Predictions of a model fitted to DFT.

La2Ni4AuSb3 [P-4m2] | ML-r²SCAN | density 9.10 g/cm³
Rh2CuIr [I-4m2] | ML-r²SCAN | permittivity at 633 nm (ε1) -25.4
CaNpF6 [R-3m] | ML-r²SCAN | cohesive energy with spin-orbit coupling 5.40 eV/atom
Er4La8N6O9 [Pnnm] | ML-r²SCAN + SOC (remark: 4f levels left out) | r2SCAN gap with the coupling 1.10 eV
Sc2NiAs2 [P63/mmc] | ML-r²SCAN | lowest plasma frequency 1.68 eV
Tl2PaI4Cl2 [C2/m] | ML-r²SCAN+rVV10 shifted to the HSE06 gap | direct absorption at 589 nm 0.0 per μm
NiAl2Mn3Ta2 [C2/m] | ML-r²SCAN | absorption of a small sphere in water (700 to 1350 nm) 4.08 μm²/μm³
Sr2ScN3 [P-1], at 300 K | ML-r²SCAN | frequency below which heat is carried (50%) 53.4 cm-1